A fitted model's guesses for real and hypothetical materials:

rhombohedral ScGaH2C6S3 (space group R-3m) / ML-r2SCAN+rVV10 shifted to the HSE06 gap / long-wavelength birefringence 0.28